Predictions of a model fitted to DFT for real and hypothetical materials (not first-principles results)

A15 Nb3Te (110) contact to rhombohedral Ba2BiSbO6 (10-14) by ML-r²SCAN+rVV10 with HSE06 band edges (remark: this method failed a lab check) → electron barrier 0.72 eV
Ca2GdRuO6 (P21/c) by ML-r²SCAN and HSE06 → electronic permittivity 4.90
Sc3Cu2Zn7 (R-3m) by ML-r2SCAN → bulk modulus 101 GPa
Ti4ZnInN2 (P-6m2) by ML-r2SCAN → energy of formation -1.15 eV per atom
Os (0001) on top of Zr-terminated 211 MAX-structured Zr2SnC (0001) by ML-r²SCAN+rVV10 (remark: this method failed a lab check) → work of separation 5.34 J/m²
Rb12GaGe4TaSe18 (Cm) by ML-r²SCAN+rVV10 → estimated band gap 1.81 eV
Y2O2(O2) (P31m) by ML-r2SCAN → electronic permittivity by r2SCAN 3.89
In3RhF6 (01-12) surface (R-3), from the bulk band edges by ML-HSE06 → ionization potential 5.44 eV
HfO2 with a Ga3Ti metal gate by ML-r2SCAN (remark: a learned potential made the glass) → unrelaxed work of separation 1.18 J/m²
Li2BeI4 (112) surface (I-4) by ML-r²SCAN+rVV10 → ionization potential 6.53 eV
Sr2Mg2ZnPdAu4 (Immm) by ML-r2SCAN → energy of formation -0.63 eV per atom
BaCd2Te3 (010) surface (Cc) by ML-r2SCAN → ionization potential 5.21 eV
BiSbSe4 (P1) by ML-r²SCAN+rVV10 → energy of formation -0.26 eV per atom
Li4CP2O7·2H2O (P-4), V_O (q = 0) center, O-rich by ML-r²SCAN+rVV10 → defect formation energy 3.91 eV
interface of Zn0.625Mg0.375S0.5Te0.5 with MgS on a (001) MgS0.75Te0.25 substrate by ML-HSE06 with spin–orbit coupling (remark: this method failed a lab check) → hole barrier from the first layer into the second 1.74 eV
BaHgPb (C2/m) by ML-r2SCAN (remark: without LO-TO splitting) → top optical phonon 119 cm⁻¹